Estimates for ideal, clean interfaces

Within ML-estimated r2SCAN+rVV10, the AlSb(110)/RbHoS₂(101̄4) interface is found to have a work of separation per unit area of 0.5 J/m2.
Within ML-estimated r2SCAN+rVV10, the TaMoN(001)/BaHBr(001) interface (remark: this method failed a lab check: work of separation) is found to have a work of separation per unit area of 0.7 J/m2.
Within ML-estimated r2SCAN+rVV10, the WB(112)/ZrTe₃(001) interface is found to have a work of separation per unit area of 1.2 J/m2.
the α-W(100)/ZnIn₂Te₄(100) interface was studied in ML-estimated r2SCAN+rVV10 (remark: this method failed a lab check: work of separation), where its work of separation per unit area equals 2.1 J/m2.
Within ML-estimated r2SCAN+rVV10, Fd-3m LaRh2(111) on Fm-3m HfC(100) is found to have a work of separation per unit area of 2.3 J/m2.
P63/mmc Ta2AlC(0001) on I4/mcm Zr2Si(211) was studied in ML-estimated r2SCAN+rVV10, where its work of separation per unit area equals 4.5 J/m2.
Within ML-estimated r2SCAN+rVV10, the PrOCl(001)/ScTaO₄(110) interface is found to have a work of separation per unit area of 0.4 J/m2.
Fm-3m CoSi2(110) on P4/mmm TiAl(110) was studied in ML-estimated r2SCAN+rVV10, where its work of separation per unit area equals 3.5 J/m2.